Estimates from a network trained on simulations

Within ML-r2SCAN+rVV10, amorphous Ag20As13Sb35Si32 (remark: a learned potential made the glass) is found to have a formation energy of 0.2 eV/atom.
amorphous Sb22Se29Te49 was studied in ML-r2SCAN+rVV10 (remark: a learned potential made the glass), where its formation energy equals 0.0 eV/atom.
amorphous Hf0.39Zr0.32Lu0.29O1.855 was studied in ML-r2SCAN+rVV10 (remark: a learned potential made the glass), where its formation energy equals -3.7 eV/atom.
Al57Ca8Si10Ta25 glass was studied in ML-r2SCAN (remark: a learned potential made the glass), where its formation energy equals -0.1 eV/atom.
Within ML-r2SCAN+rVV10, amorphous Bi0.53Sn0.47O1.735 (remark: a learned potential made the glass) is found to have a formation energy of -1.6 eV/atom.
Within ML-r2SCAN+rVV10, amorphous Ga0.5In0.42Nb0.08O1.58 (remark: a learned potential made the glass) is found to have a formation energy of -2.0 eV/atom.
amorphous Sb23Se5Te59Ti13 was studied in ML-r2SCAN+rVV10 (remark: a learned potential made the glass), where its formation energy equals -0.2 eV/atom.
amorphous B–C–H (77 at.% B, 7 at.% C and 16 at.% H, density 1.928 g/cm³) was studied in ML-r2SCAN+rVV10 (remark: a learned potential made the glass), where its formation energy equals 0.2 eV/atom.
Within ML-r2SCAN, Co79Si7Ta14 glass (remark: a learned potential made the glass) is found to have a formation energy of 0.0 eV/atom.
Within ML-r2SCAN+rVV10, amorphous Al0.35Hf0.32La0.17Ge0.16O1.74 (remark: a learned potential made the glass) is found to have a formation energy of -3.3 eV/atom.
amorphous Y0.57Ta0.29Al0.14O1.79 was studied in ML-r2SCAN+rVV10 (remark: a learned potential made the glass), where its formation energy equals -3.6 eV/atom.
Within ML-r2SCAN+rVV10, amorphous SiZrOxNy (Si:Zr = 71:29, O:N = 32:68) (remark: a learned potential made the glass) is found to have a formation energy of -1.8 eV/atom.
Within ML-r2SCAN+rVV10, amorphous Zn0.54P0.28Al0.18O1.51 (remark: a learned potential made the glass) is found to have a formation energy of -2.3 eV/atom.
amorphous Zn0.63Ge0.37O1.37 was studied in ML-r2SCAN+rVV10 (remark: a learned potential made the glass), where its formation energy equals -1.7 eV/atom.
Within ML-r2SCAN, amorphous Co76B20Y4 (remark: a learned potential made the glass) is found to have a formation energy of 0.0 eV/atom.
Within ML-r2SCAN+rVV10, amorphous Al0.44Zr0.4La0.16O1.7 (remark: a learned potential made the glass) is found to have a formation energy of -3.5 eV/atom.
Within ML-r2SCAN+rVV10, amorphous Ti0.8Ge0.1Si0.1O2 (remark: a learned potential made the glass) is found to have a formation energy of -3.1 eV/atom.
amorphous P54Al46 oxide was studied in ML-r2SCAN+rVV10 (remark: a learned potential made the glass), where its formation energy equals -2.8 eV/atom.
Within ML-r2SCAN+rVV10, amorphous SiBYAlOxNy (Si:B:Y:Al = 68:15:11:6, O:N = 15:85) (remark: a learned potential made the glass) is found to have a formation energy of -1.4 eV/atom.
amorphous Pb0.46Te0.46La0.08O1.5 was studied in ML-r2SCAN+rVV10 (remark: a learned potential made the glass), where its formation energy equals -1.4 eV/atom.
Within ML-r2SCAN+rVV10, amorphous Si0.69Pb0.22Al0.09O1.735 (remark: a learned potential made the glass) is found to have a formation energy of -2.7 eV/atom.
Within ML-r2SCAN+rVV10, amorphous Zn0.57Sn0.17Ga0.17W0.09O1.435 (remark: a learned potential made the glass) is found to have a formation energy of -1.8 eV/atom.
Within ML-r2SCAN, amorphous Co36Sc43B21 (remark: a learned potential made the glass) is found to have a formation energy of -0.2 eV/atom.
amorphous W80Ta20 was studied in ML-r2SCAN (remark: a learned potential made the glass), where its formation energy equals 0.3 eV/atom.
Within ML-r2SCAN+rVV10, amorphous Si0.82Al0.09Zr0.09O1.955 (remark: a learned potential made the glass) is found to have a formation energy of -3.0 eV/atom.
amorphous B54Ba24Se22 oxynitride with 20% N was studied in ML-r2SCAN+rVV10 (remark: a learned potential made the glass), where its formation energy equals -2.2 eV/atom.
amorphous AlCaOxNy (Al:Ca = 88:12, O:N = 44:56) was studied in ML-r2SCAN+rVV10 (remark: a learned potential made the glass), where its formation energy equals -2.1 eV/atom.
amorphous Y0.38Hf0.28La0.23Si0.11O1.695 was studied in ML-r2SCAN+rVV10 (remark: a learned potential made the glass), where its formation energy equals -3.7 eV/atom.
amorphous Si45C49O6 at 1.886 g/cm³ was studied in ML-r2SCAN+rVV10 (remark: a learned potential made the glass), where its formation energy equals 0.1 eV/atom.
Within ML-r2SCAN+rVV10, amorphous Ag32As11P22Te35 (remark: a learned potential made the glass) is found to have a formation energy of 0.1 eV/atom.
Within ML-r2SCAN+rVV10, amorphous Ti0.81Al0.19O1.905 (remark: a learned potential made the glass) is found to have a formation energy of -3.3 eV/atom.
amorphous Al0.47Te0.37Ti0.16O1.765 was studied in ML-r2SCAN+rVV10 (remark: a learned potential made the glass), where its formation energy equals -2.4 eV/atom.